These calculated values have been blurred a little, so none is exact

formula & space group & system & method & remark & result \\
\hline
4H-SiC & P63mc & O on C's site next to interstitial F & approximate HSE06 & at or just beyond a band edge in HSE06 & 0/-1 ionization level above the VBM 2.46 eV \\
rutile GeO2 & - & Si-on-Ge substitution immediately neighbouring an empty Ge lattice site & approximate HSE06 & Si_Ge–v_Ge can rearrange into a lower defect & -2/-3 charge-state transition energy above the VBM 1.45 eV \\
monoclinic HfO2 & - & Al on Hf's site next to interstitial H & approximate HSE06 & - & +1/0 thermodynamic level (from VBM) 0.91 eV \\
α-Al2O3 & - & Ca_Al substitution next to Ti substituting for Al & approximate HSE06 & - & position of the 0/-1 level above the VBM 4.7 eV \\
HfZrO4 & Pc & single F atom replacing O as a nearest neighbour of Sc substituting for Hf, an ordered alloy & approximate HSE06 & - & thermodynamic 0/-1 level above the valence band 5.02 eV \\